Machine-learning estimates for possibly hypothetical materials

ML-r²SCAN+rVV10 run on cubic titanium cobalt antimonide (100) on tetragonal AgLaOS(102), lattice match 2 (remark: this method failed a lab check) finished: separation work = 1.69 J/m^2
ML-r²SCAN+rVV10 run on α-Co2Si(100) on cubic gallium nitride (100) (remark: this method failed a lab check) finished: separation work = 4.85 J/m^2
ML-r²SCAN+rVV10 run on pyrite-type palladium diantimonide (110) on orthorhombic Cs2P3(111), lattice match 3 (remark: this method failed a lab check) finished: separation work = 0.58 J/m^2
ML-r²SCAN+rVV10 run on hexagonal Ta2AlC(0001) on cubic aluminum phosphide (110) (remark: this method failed a lab check) finished: separation work = 3.09 J/m^2
ML-r²SCAN+rVV10 run on Pm-3m MgPd(100) on Pm-3m NdCd(110) (remark: this method failed a lab check) finished: separation work = 2.97 J/m^2
ML-r²SCAN+rVV10 run on CrSi2-type niobium digermanide (10-10) on monoclinic scandium tantalate (010) (remark: this method failed a lab check) finished: separation work = 1.33 J/m^2
ML-r²SCAN+rVV10 run on cubic sodium fluoride (100) on rhombohedral KLaO2(10-14), lattice match 2 (remark: this method failed a lab check) finished: separation work = 0.40 J/m^2
ML-r²SCAN+rVV10 run on cubic LaRu2(111) on cubic HfPdSn(110) (remark: this method failed a lab check) finished: separation work = 2.82 J/m^2
ML-r²SCAN+rVV10 run on cubic LaPd3(110) on cubic Pd16S7(110) (remark: this method failed a lab check) finished: separation work = 3.08 J/m^2
ML-r²SCAN+rVV10 run on C2/m Nb6C5(11-1) on C2/m In2Si2O7(110) (remark: this method failed a lab check) finished: separation work = 2.23 J/m^2
ML-r²SCAN+rVV10 run on tetragonal dizirconium silicide (101) on tetragonal lanthanum oxyfluoride (001) (remark: this method failed a lab check) finished: separation work = 1.41 J/m^2
ML-r²SCAN+rVV10 run on rhombohedral germanium telluride (11-20) on monoclinic bismuth oxide (11-1) (remark: this method failed a lab check) finished: separation work = 0.49 J/m^2
ML-r²SCAN+rVV10 run on orthorhombic SrCaSn(100) on cubic lead telluride (110) (remark: this method failed a lab check) finished: separation work = 1.03 J/m^2
ML-r²SCAN+rVV10 run on Fm-3m BaF2(110) on I-4 Cu2ZnGeTe4(001) (remark: this method failed a lab check) finished: separation work = 0.45 J/m^2
ML-r²SCAN+rVV10 run on tetragonal silver tetrafluoroaurate (110) on hexagonal boron nitride (0001) (remark: this method failed a lab check) finished: separation work = 0.30 J/m^2
ML-r²SCAN+rVV10 run on I4/mcm Nb5Si3(110) on P42/mnm TiO2(110) (remark: this method failed a lab check) finished: separation work = 2.29 J/m^2